Properties predicted by machine learning for known or invented materials:

According to ML-r2SCAN, S2Co2Zn (P4/mbm) has an average interband dielectric loss factor ε″ over the 800–2500 nm band of 19. At the ML-r2SCAN level, Zn2IrZr3 (P-3m1) shows an average interband dielectric loss factor ε″ over the 800–2500 nm band of 41. At the ML-r2SCAN level, Hf5CRh6 (Immm) shows an average interband dielectric loss factor ε″ over the 800–2500 nm band of 32. At the ML-r²SCAN+rVV10 level, CuSbP2 (R3m) shows an average interband dielectric loss factor ε″ over the 800–2500 nm band of 11. According to ML-r2SCAN, Sn2Al3RhTa3 (P-62m) has an average interband dielectric loss factor ε″ over the 800–2500 nm band of 32. At the ML-r2SCAN level, Pt3Sb3Ga2 (Pmmm) shows an average interband dielectric loss factor ε″ over the 800–2500 nm band of 39. According to ML-r2SCAN, U3MnNbB3Pd2 (I-4m2) has an average interband dielectric loss factor ε″ over the 800–2500 nm band of 51. At the ML-r2SCAN level, Al2Y6La (C2/m) shows an average interband dielectric loss factor ε″ over the 800–2500 nm band of 36. According to ML-r2SCAN, Sn2Cu4Ce3 (C2/m) has an average interband dielectric loss factor ε″ over the 800–2500 nm band of 35. According to ML-r2SCAN, Cu4PrSb8 (P-4m2) has an average interband dielectric loss factor ε″ over the 800–2500 nm band of 53. According to ML-r2SCAN, Pm3Cu4Sb2PtAu5 (P4/mmm) has an average interband dielectric loss factor ε″ over the 800–2500 nm band of 35. According to ML-r2SCAN, ZnCuNi4 (Cmmm) has an average interband dielectric loss factor ε″ over the 800–2500 nm band of 43. According to ML-r2SCAN, Sc8SiSe4S3 (R-3m) has an average interband dielectric loss factor ε″ over the 800–2500 nm band of 14. According to ML-r2SCAN, Zn3Rh4 (P6/mmm) has an average interband dielectric loss factor ε″ over the 800–2500 nm band of 52. According to ML-r2SCAN, InZn6Ag (Pmm2) has an average interband dielectric loss factor ε″ over the 800–2500 nm band of 58. At the ML-r2SCAN level, ZnSb6Ag (P4/mmm) shows an average interband dielectric loss factor ε″ over the 800–2500 nm band of 66. At the ML-r2SCAN level, LaZr4Sc2Si4PdAu (R-3m) shows an average interband dielectric loss factor ε″ over the 800–2500 nm band of 34. According to ML-r2SCAN, Cu6VHf (P-6m2) has an average interband dielectric loss factor ε″ over the 800–2500 nm band of 41. At the ML-r2SCAN level, La2Au4InAl3 (P-4m2) shows an average interband dielectric loss factor ε″ over the 800–2500 nm band of 28. According to ML-r2SCAN, Ga2Zn6Ba (P63/mcm) has an average interband dielectric loss factor ε″ over the 800–2500 nm band of 56. According to ML-r2SCAN, SrPt3In (Cmcm) has an average interband dielectric loss factor ε″ over the 800–2500 nm band of 33. At the ML-r2SCAN level, Mg7Ca6 (Im-3m) shows an average interband dielectric loss factor ε″ over the 800–2500 nm band of 29. According to ML-r2SCAN, CoZr2C (P63/mmc) has an average interband dielectric loss factor ε″ over the 800–2500 nm band of 31. According to ML-r2SCAN, In4Ga3MgLa2 (P-4m2) has an average interband dielectric loss factor ε″ over the 800–2500 nm band of 43.